Surrogate-model predictions for possibly hypothetical materials (not calculations).

C₁₀H₁₀ClN₃O₂S (Cc) by ML-HSE06 hybrid DFT => predicted band gap 3.95 eV
SrPdSc₂O₆ (P2₁/c) by ML-r2SCAN meta-GGA => electronic permittivity by r2SCAN 5.47
AlAs/InAlSb (In fraction 0.375) grown on GaSb(001) by ML-HSE06 with spin–orbit coupling (remark: this method failed a lab check) => electron barrier from the first layer into the second 0.66 eV
cubic BaSnO₃(110) with a cubic BaF₂(110) overlayer, lattice match 3 by ML-r2SCAN+rVV10 with HSE06 band edges => valence offset (film less substrate) -2.40 eV
Au₃Pt in contact with amorphous SiO₂ by ML-r2SCAN meta-GGA (remark: a learned potential made the glass; this method failed a lab check) => effective work function 4.97 eV
CsAg₂Cl₃ (Immm) by ML-r2SCAN+rVV10 => electron effective mass 0.39 m_e
La₂Sc₂Mn₂FeCoO₁₂ (P-1), (021) surface by ML-r2SCAN meta-GGA => surface energy 1.22 J/m2
Mn₅Ge₃ (P6₃/mcm) by ML-r2SCAN meta-GGA (remark: without LO-TO splitting) => highest zone-center phonon 320 cm-1
calcium hexafluorophosphate (Ca(PF₆)₂) (R-3) by ML-r2SCAN+rVV10 (remark: without LO-TO splitting) => highest zone-center phonon 892 cm-1
Ba₃Li₁₅SnAs₃P₉ (Immm) by ML-r2SCAN meta-GGA => plasma frequency 1.96 eV
Y₄GaTe₃ (P4₁22) by ML-r2SCAN+rVV10 => shear modulus 37.0 GPa
amorphous Si94Co6 oxynitride with 30% N by ML-r2SCAN meta-GGA (remark: a learned potential made the glass) => static dielectric constant 5.44